Estimated by a model fitted to DFT

1. diamond cubic silicon, complex of a Bi substitutional and Cu in an interstitial position: surrogate hybrid DFT (HSE06) binding energy (positive if they attract) (Bi_Si(+1) + Cu_i(0) → Bi_Si–Cu_i(+1)) 0.02 eV
2. hexagonal gallium nitride, complex of a substitutional Si impurity at the Ga site and a N-site vacancy: estimated hybrid DFT (HSE06) binding energy (positive if they attract) (between neutral defects) 0.3 eV
3. C (carbon) (space group Fd-3m), complex of a N substitutional and Co in an interstitial position: ML-predicted hybrid DFT (HSE06) binding energy (positive if they attract) (between neutral defects) 2.88 eV
4. o-hafnium oxide (space group Pca2$_1$), complex of a substitutional In impurity at the Hf site and a substitutional S impurity at the O site: ML-predicted hybrid DFT (HSE06) binding energy (positive if they attract) (In_Hf(+1) + S_O(+6) → In_Hf–S_O(+7)) 1.84 eV
5. zinc-blende gallium arsenide (space group F-43m), complex of a substitutional N impurity at the As site and Na in an interstitial position: ML-estimated hybrid DFT (HSE06) binding energy (positive if they attract) (N_As(0) + Na_i(+1) + 2 e⁻ → N_As–Na_i(-1)) 0.13 eV
6. zinc-blende indium phosphide (space group F-43m), complex of a substitutional Ga impurity at the P site and a substitutional Se impurity at the P site: estimated hybrid DFT (HSE06) binding energy (positive if they attract) (Ga_P(-1) + Se_P(+1) → Ga_P–Se_P(0)) 0.34 eV
7. tetragonal SrTiO3 (space group I4/mcm), Be on Ti's site next to Mn on Ti's site: surrogate hybrid DFT (HSE06) binding energy (positive if they attract) (between neutral defects) 0.36 eV
8. wurtzite AlN (space group P63mc), interstitial Cl next to interstitial Li: estimated hybrid DFT (HSE06) binding energy (positive if they attract) (between neutral defects) 3.37 eV
9. germanium-I, complex of O in an interstitial position and O in an interstitial position: ML-hybrid DFT (HSE06) binding energy (positive if they attract) (between neutral defects) 0.6 eV
10. α-alumina, complex of a substitutional Hf impurity at the Al site and a substitutional Sn impurity at the Al site: surrogate hybrid DFT (HSE06) binding energy (positive if they attract) (between neutral defects) 2.62 eV
11. rhombohedral lanthanum aluminate, complex of a substitutional Sb impurity at the La site and N in an interstitial position: ML-estimated hybrid DFT (HSE06) binding energy (positive if they attract) (Sb_La(+2) + N_i(0) → Sb_La–N_i(+2)) 0.77 eV
12. zinc-blende SiGe, complex of a substitutional Be impurity at the Ge site and F in an interstitial position, modeled as an ordered alloy: estimated hybrid DFT (HSE06) binding energy (positive if they attract) (Be_Ge(-2) + F_i(+1) → Be_Ge–F_i(-1)) 1.48 eV